formula, space group, theory, predicted bandgap energy [eV]
Ca₂Eu₃Co₁₀C₁₀, No. 149, ML-HSE, 0.00
Cu₂WMoO₈, No. 1, ML-HSE, 3.30
ThPa₃Hf₂Si₂N₄, No. 119, ML-HSE, 0.00
Sn₃GeTe₂S₂, No. 221, ML-HSE, 0.00